Estimates from a network trained on simulations for possibly hypothetical materials (not simulated directly).

non-crystalline Ti–W–Zr–O (23.2 at.% Ti, 4.8 at.% W, 3.8 at.% Zr and 68.3 at.% O) by ML-r2SCAN with HSE06's shift (remark: a learned potential made the glass; this method failed a lab check) => estimated Tauc gap 3.99 eV
a-Al$_{2}$O$_{3}$ covered by NbCu by ML-DFT-r2SCAN (remark: a learned potential made the glass) => unrelaxed work of separation 1.49 J/m²
AlP in F-43m, Se on P's site by ML-DFT-HSE06 (remark: further charges may be stable) => transition level above valence band (0/-1) 2.62 eV
amorphous Cu64Zr36 oxide by ML-r2SCAN+rVV10 (remark: a learned potential made the glass) => Young's modulus 101 GPa
Mn-V-Sn-Bi compound Mn$_{4}$V$_{2}$Sn$_{2}$Bi in Pbam, #55, Sn and Mn on each other's sites, charge: 0 by ML-DFT-r2SCAN => energy to exchange two nearby atoms 0.93 eV
non-crystalline TiSbSe (atomic ratio Ti:Sb:Se = 64:18:18) by ML-r2SCAN+rVV10 (remark: a learned potential made the glass) => Young's modulus 95 GPa
Ag$_{3}$NSO$_{3}$ in R3c, #161, point defect N$_{\mathrm{O}}$ by ML-DFT-HSE06 (remark: further charges may be stable) => transition level above valence band (0/-1) 0.86 eV
Ag$_{24}$AsP$_{7}$Se$_{32}$ in Cm, #8 by ML-r2SCANh => energy of formation -0.17 eV per atom
molybdenum gallium silicide Mo$_{3}$GaSi$_{5}$ in Fdd2, #43, (010) facet by ML-DFT-r2SCAN => work function 4.20 eV
Sc-Pd-Mn compound ScPdMn$_{2}$ in Cmcm, #63, (001) facet by ML-DFT-r2SCAN => work function 3.95 eV
In2AlPSe3 in P21, temperature: 300 by ML-r2SCAN+rVV10 => mean lattice thermal conductivity with one isotope of each element at 300 K by the Boltzmann equation in r2SCAN 5.0 W/(m K)
Zr-Cu-Au-Ga compound Zr$_{2}$CuAuGa$_{2}$ in P3m1, #156, (11$\bar{2}$0) facet by ML-DFT-r2SCAN => surface energy 1.76 J/m²
Zr-Nb-In compound ZrNb$_{6}$In in R$\bar{3}$m, #166, (0001) facet by an ML model of the study of adsorption in HSE06 (starting from r2SCAN's structures) => adsorption energy of OH by HSE06 -1.77 eV
barium lanthanum tantalum oxide Ba$_{2}$LaTaO$_{6}$ in P2$_{1}$/c, #14, point defect Va$_{\mathrm{Ta}}$, under the most favorable growth conditions for the defect by ML-r2SCAN with HSE06 band edges (remark: further charges may be stable) => formation energy with Fermi level in mid gap 3.85 eV
amorphous Si64Sr30Ta6 oxide by an ML model of a learned potential => density 3.35 g/cm³
C$_{13}$H$_{12}$ClNO in P2$_{1}$, #4 by ML-r2SCAN+rVV10 => hole mass 8.7 m_e
In0.75Al0.25As0.9375P0.0625/GaAs0.625Sb0.375 on InAs0.8125P0.1875(001) by ML-HSE06 with spin–orbit coupling (remark: this method failed a lab check) => hole barrier from the first layer into the second -0.54 eV
zirconium titanium platinum antimonide ZrTi$_{2}$Pt$_{4}$Sb$_{4}$ in I$\bar{4}$2m, #121 by ML-DFT-r2SCAN => shear modulus 51 GPa
KHgAsS4 in I-4, at 300 K by ML-DFT-r2SCAN => isotopically pure lattice thermal conductivity 0.43 W/(m K)
Yb-Pd-In compound YbPd$_{2}$In$_{3}$ in P6/mmm, #191, Va$_{\mathrm{In}}$ migration, path: the easiest by ML-r2SCAN on a learned potential's paths => migration barrier 0.56 eV
CdSbP in Pna2$_{1}$, #33, point defect C$_{\mathrm{P}}$ by ML-r2SCAN with HSE06 band edges (remark: further charges may be stable) => transition level above valence band (0/-1) 0.07 eV
strontium actinium copper oxide SrAcCuO$_{4}$ in Cmcm, #63 by ML-DFT-HSE06 => estimated band gap 1.63 eV
copper antimony ditelluride(001) in Pnma, #62 by ML-DFT-r2SCAN => ionization potential 4.85 eV
Pt-Ni compound Pt$_{3}$Ni$_{4}$ in C2/m, #12, (31$\bar{1}$) facet by ML-DFT-r2SCAN => adsorption energy of F by r2SCAN -0.38 eV
LuTeBr in P3m1, #156 by ML-r2SCAN+rVV10 => mean electron mass 0.68 electron masses
amorphous Ge25Si8As20Te47 by an ML model of a learned potential => density 4.98 g/cm³
strontium calcium tin oxide SrCaSn$_{2}$O$_{6}$ in R3, #146, temperature: 300 by ML-DFT-r2SCAN => mean lattice thermal conductivity with one isotope of each element at 300 K by the Boltzmann equation in r2SCAN 7.1 W/(m K)
strontium gallium oxide Sr$_{3}$Ga$_{2}$O$_{6}$ in I4/mmm, #139, (101) facet, from the bulk band edges by ML-DFT-HSE06 => ionization potential 5.45 eV
PtTe2 on β-Ga2O3(001) by ML-r2SCAN with HSE06 band edges (remark: this method failed a lab check) => electron barrier 1.07 eV
monoclinic barium disilicate, point defect K$_{\mathrm{Ba}}$ by ML-DD-RSH-CAM (remark: further charges may be stable) => transition level above valence band (0/-1) 2.68 eV
PZT 50/50 in R3m, #160, point defect Al$_{\mathrm{Zr}}$, under the most favorable growth conditions for the defect by ML-r2SCAN with HSE06 band edges (remark: further charges may be stable) => formation energy with Fermi level in mid gap -0.02 eV
K2VO(P2O7) in P212121, (001) surface, from the bulk band edges by ML-r2SCAN+U => ionization potential 5.62 eV